Estimates, from a fitted model

Columns: ML-estimated heat of formation [eV/atom]; ML-estimated hardness [GPa]
PbSnF₄, -2.33 1.3
rhombohedral Ba₄PdO₆ (space group No. 167), -2.39 5.8
InSeFO₃, -1.59 2.7
Li₉BiC₆O₁₅, -1.85 2.6
InCuNi₂, -0.15 3.2
Ru₂C₃F₁₈, -1.84 2.4
Mn₇GeO₁₂, -2.03 10
CoSi₃, -0.19 9